amorphous Al40Sb7Te53
functional: ML-r2SCAN+rVV10
remark: a learned potential made the glass
modulus of elasticity in tension: 32.4 GPa

amorphous C68H32 at 1.830 g/cm³
functional: ML-r2SCAN+rVV10
remark: a learned potential made the glass
modulus of elasticity in tension: 129 GPa

amorphous Ge43In11Si28Te18
functional: ML-r2SCAN+rVV10
remark: a learned potential made the glass
modulus of elasticity in tension: 63 GPa

amorphous Si0.9C0.1:H (20 at.% H, 2.219 g/cc)
functional: ML-r2SCAN+rVV10
remark: a learned potential made the glass
modulus of elasticity in tension: 100 GPa

amorphous Ti-Sn-O (cation ratio Ti:Sn = 86:14)
functional: ML-r2SCAN+rVV10
remark: a learned potential made the glass
modulus of elasticity in tension: 124 GPa

amorphous As17Nb40Te43
functional: ML-r2SCAN+rVV10
remark: a learned potential made the glass
modulus of elasticity in tension: 45.9 GPa

amorphous Ti–As–Se (32 at.% Ti, 32 at.% As and 36 at.% Se)
functional: ML-r2SCAN+rVV10
remark: a learned potential made the glass
modulus of elasticity in tension: 48.0 GPa

amorphous silicon boron sodium oxide (B/(Si+B+Na) = 0.25, Na/(Si+B+Na) = 0.17)
functional: ML-r2SCAN+rVV10
remark: a learned potential made the glass
modulus of elasticity in tension: 47.0 GPa

Fe–Co–Nb–P glass (78 at.% Fe, 9 at.% Co, 9 at.% Nb and 4 at.% P)
functional: ML-r²SCAN
remark: a learned potential made the glass; the modulus is about 15% above a fully relaxed glass's
modulus of elasticity in tension: 146 GPa

amorphous Ge–As–Te–Se (28 at.% Ge, 43 at.% As, 24 at.% Te and 5 at.% Se)
functional: ML-r2SCAN+rVV10
remark: a learned potential made the glass
modulus of elasticity in tension: 29.7 GPa

amorphous C25H23Si52 at 1.882 g/cm³
functional: ML-r2SCAN+rVV10
remark: a learned potential made the glass
modulus of elasticity in tension: 77 GPa

amorphous Ge–Sb–Te–S (15 at.% Ge, 26 at.% Sb, 5 at.% Te and 54 at.% S)
functional: ML-r2SCAN+rVV10
remark: a learned potential made the glass
modulus of elasticity in tension: 18.9 GPa

Ti–Zr–Si glass (41 at.% Ti, 21 at.% Zr and 38 at.% Si, 3.017 g/cc)
functional: ML-r2SCAN+rVV10
remark: a learned potential made the glass
modulus of elasticity in tension: 190 GPa

amorphous Fe79Na21 oxynitride with 9% N
functional: ML-r2SCAN+rVV10
remark: a learned potential made the glass
modulus of elasticity in tension: 83 GPa

amorphous Y74B10Al9Ba7 oxynitride with 22% N
functional: ML-r2SCAN+rVV10
remark: a learned potential made the glass
modulus of elasticity in tension: 97 GPa

Fe–Co–Hf glass (46 at.% Fe, 35 at.% Co and 19 at.% Hf)
functional: ML-r²SCAN
remark: a learned potential made the glass; the modulus is about 15% above a fully relaxed glass's
modulus of elasticity in tension: 141 GPa

Ni–Mo–Cu glass (66 at.% Ni, 18 at.% Mo and 16 at.% Cu)
functional: ML-r²SCAN
remark: a learned potential made the glass; the modulus is about 15% above a fully relaxed glass's
modulus of elasticity in tension: 134 GPa

amorphous Ta49Si30Al21 oxide
functional: ML-r2SCAN+rVV10
remark: a learned potential made the glass
modulus of elasticity in tension: 79 GPa

amorphous Ge–Te–Se (28 at.% Ge, 57 at.% Te and 15 at.% Se)
functional: ML-r2SCAN+rVV10
remark: a learned potential made the glass
modulus of elasticity in tension: 19.5 GPa

Ti–Zr–Cu glass (59 at.% Ti, 30 at.% Zr and 11 at.% Cu)
functional: ML-r²SCAN
remark: a learned potential made the glass; the modulus is about 15% above a fully relaxed glass's
modulus of elasticity in tension: 77 GPa

amorphous silicon aluminum zinc oxide (Al/(Si+Al+Zn) = 0.29, Zn/(Si+Al+Zn) = 0.04)
functional: ML-r2SCAN+rVV10
remark: a learned potential made the glass
modulus of elasticity in tension: 76 GPa

amorphous Si0.321C0.679:H (16 at.% H, 3.203 g/cc)
functional: ML-r2SCAN+rVV10
remark: a learned potential made the glass
modulus of elasticity in tension: 390 GPa

amorphous aluminum zirconium silicon oxide (Zr/(Al+Zr+Si) = 0.26, Si/(Al+Zr+Si) = 0.11)
functional: ML-r2SCAN+rVV10
remark: a learned potential made the glass
modulus of elasticity in tension: 138 GPa

amorphous As21Ge23Se47Te9
functional: ML-r2SCAN+rVV10
remark: a learned potential made the glass
modulus of elasticity in tension: 18.8 GPa